Surrogate-model predictions

GaInO4Zn (P2/m, monoclinic), (Li_Zn–Cd_Ga) defect complex, ordered alloy structure by ML-HSE -> association energy (positive means attraction) for (Cd_Ga–Li_Zn)⁻ formed from Cd_Ga⁰ + Li_Zn⁻ 0.23 eV